Estimates from a network trained on simulations for possibly hypothetical materials (not calculations):

Task: estimate the ML-r2SCAN with HSE06 band edges result for O vacancy in Y2O2(O2) [P-3m1] (remark: further charges may be stable).
Answer: ε(−/0) − E$_v$ 2.53 eV